| Compound | Symmetry | Theory | Remark | Result |
|---|---|---|---|---|
| C2/m NbAs2(001) on a C2/c Bi2Se3O10(110) substrate | - | ML-r2SCAN+rVV10 with HSE06 band edges | this method failed a lab check | electron barrier 1.41 eV |
| C34H28Cl4Au2N2O8 | P-1 | ML-HSE06 | - | estimated band gap 2.86 eV |
| Ge2Te3S3Cl9O2 | P1 | ML-r2SCAN+rVV10 | without LO-TO splitting | highest zone-center phonon 861 cm⁻¹ |
| AuZnAlS3 | Cm | ML-r²SCAN | - | electron effective mass 0.220 electron masses |